Machine-learning estimates for real and hypothetical materials (not calculations).

With ML-r2SCAN, we obtain for Ta4Ir intermetallic (No. 139) a daylight through a 10 nm film of 19.2 %.

Calculations on B1 C3 Pt16 Sc4 (No. 150) with ML-r2SCAN yield an elastic constant (C44) of 48.9 GPa.